cubic Al4Sb3As (P-43m, no. 215), Sn atom occupying a Sb lattice site, in the growth that favours it most by ML-r2SCAN+rVV10 with HSE06 band edges (remark: further charges may be stable) → defect formation energy with EF halfway between the VBM and CBM 0.55 eV
monoclinic BeMnO3 (C2/c, no. 15) by ML-r2SCAN+U+rVV10 → estimated E_gap 1.85 eV
orthorhombic B2SiO4F2(010) (Pnma, no. 62), from the bulk band edges by ML-r2SCAN → valence band maximum below the vacuum level 9.60 eV
Bi solute in Cu at 750 K by ML-r2SCAN → intergranular segregation free energy -1.02 eV
amorphous Fe45Ti33Bi22 oxide by ML-r2SCAN+rVV10 (remark: a learned potential made the glass) → density 5.87 g cm⁻³
rhombohedral PdO2 (R-3m, no. 166) by ML-HSE06 → electronic part of the relative permittivity (εel) 7.42
Nb3S4 (P63/m), neutral Nb vacancy, Nb-rich by ML-r2SCAN+rVV10 → formation energy 2.61 eV
rhombohedral SnS2 (R-3m, no. 166), As atom occupying a S lattice site, in the growth that favours it most by ML-r2SCAN+rVV10 with HSE06 band edges (remark: further charges may be stable) → defect formation energy with EF halfway between the VBM and CBM 1.43 eV